Estimated by a model fitted to DFT

{"compound": "Hf0.5Zr0.5O2 in hafnia's polar orthorhombic form, with Hf and Zr in alternate (001) planes", "system": "1NN complex of the Lu-on-Hf substitution with one S atom in place of a host O atom", "method": "estimated HSE06", "binding energy with the Fermi level at mid-gap [eV]": 0.07}
{"compound": "wurtzite AlN", "system": "interstitial Al next to interstitial Li", "method": "surrogate HSE06", "remark": "shallow levels aren't counted", "energy of the +4/+2 transition above the valence band top [eV]": 2.86}
{"compound": "GeO2", "system": "vacancy-assisted S on O sites (with V_O), q = 0, rutile", "method": "ML-predicted HSE06", "energy barrier for diffusion (excluding formation) [eV]": 3.89}
{"compound": "Si-I", "system": "Au on Si's site next to Zn on Si's site", "method": "estimated HSE06", "energy gain upon Au_Si(0) + Zn_Si(-1) → Au_Si–Zn_Si(-1) [eV]": 1.61}
{"compound": "InGaZnO4", "space_group": "P2/m", "system": "Si_In-V_O pair, an ordered alloy", "method": "estimated HSE06", "binding energy for all-neutral constituents [eV]": -0.22}
{"compound": "hexagonal GaN", "system": "Na_Ga-Li_i pair", "method": "surrogate HSE06", "binding energy (positive if they attract) (between neutral defects) [eV]": 3.53}
{"compound": "tetragonal SrTiO3", "system": "Li_Ti-Ta_Ti complex", "method": "estimated HSE06", "pair binding energy (Li_Ti(-1) + Ta_Ti(+1) → Li_Ti–Ta_Ti(0)) [eV]": 0.05}
{"compound": "hexagonal La2O3", "system": "mobile interstitial Br with charge +1", "method": "ML-r2SCAN", "migration barrier [eV]": 1.14}
{"compound": "β-Si3N4", "system": "interstitial Re atom in charge state +3", "method": "ML-estimated HSE06", "energy barrier for diffusion (excluding formation) [eV]": 1.13}
{"compound": "Sc2O3", "space_group": "Ia-3", "system": "bromine migration by the interstitial mechanism, bixbyite, charge +1", "method": "estimated r2SCAN", "energy barrier for diffusion (excluding formation) [eV]": 1.54}
{"compound": "Si2N2O", "system": "Ru(i), q = 0, orthorhombic", "method": "surrogate r2SCAN", "migration enthalpy [eV]": 0.72}
{"compound": "anatase (TiO2)", "system": "niobium at a titanium site beside a Mg_Ti substitution", "method": "ML-estimated HSE06", "binding energy of the complex formed via Mg_Ti(0) + Nb_Ti(+1) → Mg_Ti–Nb_Ti(+1) [eV]": 0.12}
{"compound": "monoclinic ZrO2", "system": "Sn_Zr substitution paired with substitutional Ta on the Zr sublattice", "method": "ML-predicted HSE06", "reaction energy gain for Sn_Zr(-2) + Ta_Zr(+1) → Sn_Zr–Ta_Zr(-1) [eV]": 0.47}
{"compound": "ferroelectric orthorhombic HfO2", "system": "Br on O's site next to interstitial O", "method": "ML-estimated HSE06", "binding energy, neutral complex from neutral partners [eV]": 3.21}
{"compound": "4H-SiC", "space_group": "P63mc", "system": "nearest-neighbour pair of K occupying one C site and As on the C sublattice", "method": "surrogate HSE06", "remark": "shallow levels aren't counted", "location of ε(+3/+2) above the valence band edge [eV]": 0.48}
{"compound": "SiGe, ordered as zinc blende (the real alloy is random)", "system": "Sr_Si substitutional defect as a nearest neighbour of the B_Si substitutional defect", "method": "ML-estimated HSE06", "complex binding energy for total charge -1 [eV]": 0.5}